Approximate values from a learned model for real and hypothetical materials (not first-principles results):

With ML-r2SCAN with hybrid band edges, we obtain for amorphous P<sub>0.6</sub>Nd<sub>0.4</sub>O<sub>2.1</sub>/4H-SiC (remark: a learned potential made the glass; this method failed a lab check; 4f levels left out) an electron barrier of 3.1 eV.

With ML-r2SCAN with hybrid band edges, we obtain for amorphous Al<sub>0.7</sub>Ta<sub>0.3</sub>O<sub>1.8</sub>/GaN (remark: a learned potential made the glass; this method failed a lab check) an electron barrier of 2.2 eV.

With ML-r2SCAN with hybrid band edges, we obtain for amorphous La<sub>0.6</sub>Zr<sub>0.4</sub>O<sub>1.24</sub>N<sub>0.31</sub>/GaN (remark: a learned potential made the glass; this method failed a lab check) an electron barrier of 1.3 eV.

With ML-r2SCAN with hybrid band edges, we obtain for amorphous La1O0.91N0.39 on In2AsP (remark: a learned potential made the glass; this method failed a lab check) an electron barrier of 1.7 eV.

With ML-r2SCAN with hybrid band edges, we obtain for amorphous Si<sub>0.8</sub>Al<sub>0.2</sub>O<sub>1.38</sub>N<sub>0.35</sub>/Ge (remark: a learned potential made the glass; this method failed a lab check) an electron barrier of 3.9 eV.

Calculations on amorphous Sn<sub>x</sub>Si<sub>1−x</sub>O<sub>2</sub> (x = 0.6)/MoSe<sub>2</sub> monolayer with ML-r2SCAN with hybrid band edges (remark: a learned potential made the glass; this method failed a lab check) yield an electron barrier of -0.8 eV.

With ML-r2SCAN with hybrid band edges, we obtain for amorphous Ga<sub>0.8</sub>Hf<sub>0.2</sub>O<sub>1.16</sub>N<sub>0.29</sub>/SiGe<sub>3</sub> (remark: a learned potential made the glass; this method failed a lab check) an electron barrier of 0.5 eV.

With ML-r2SCAN with hybrid band edges, we obtain for amorphous Al<sub>0.8</sub>Ba<sub>0.2</sub>O<sub>1.4</sub>/GaN (remark: a learned potential made the glass; this method failed a lab check) an electron barrier of 2.4 eV.

Calculations on amorphous Sm<sub>0.9</sub>Zr<sub>0.1</sub>O<sub>1.55</sub>/MoS<sub>2</sub> monolayer with ML-r2SCAN with hybrid band edges (remark: a learned potential made the glass; this method failed a lab check; 4f levels left out) yield an electron barrier of 3.3 eV.

With ML-r2SCAN with hybrid band edges, we obtain for amorphous Ti0.6Sc0.4O1.89N0.21 on GaN (remark: a learned potential made the glass; this method failed a lab check) an electron barrier of 0.8 eV.

Calculations on amorphous Ti0.7Sc0.3O1.85 on GaN with ML-r2SCAN with hybrid band edges (remark: a learned potential made the glass; this method failed a lab check) yield an electron barrier of 0.8 eV.

With ML-r2SCAN with hybrid band edges, we obtain for amorphous Si<sub>0.6</sub>Al<sub>0.4</sub>O<sub>1.8</sub>/GaSb (remark: a learned potential made the glass; this method failed a lab check) an electron barrier of 3.6 eV.

With ML-r2SCAN with hybrid band edges, we obtain for amorphous Y0.8Ac0.2O1.5 on GaN (remark: a learned potential made the glass; this method failed a lab check) an electron barrier of 1.4 eV.

With ML-r2SCAN with hybrid band edges, we obtain for amorphous Zr0.9Lu0.1O1.95 on 4H-SiC (remark: a learned potential made the glass; this method failed a lab check) an electron barrier of 0.3 eV.

Calculations on amorphous Ge<sub>2</sub>Sc<sub>2</sub>O<sub>7</sub>/MoS<sub>2</sub> monolayer with ML-r2SCAN with hybrid band edges (remark: a learned potential made the glass; this method failed a lab check) yield an electron barrier of 1.6 eV.

With ML-r2SCAN with hybrid band edges, we obtain for amorphous Zr0.7Si0.3O1.71N0.19 on 4H-SiC (remark: a learned potential made the glass; this method failed a lab check) an electron barrier of 0.7 eV.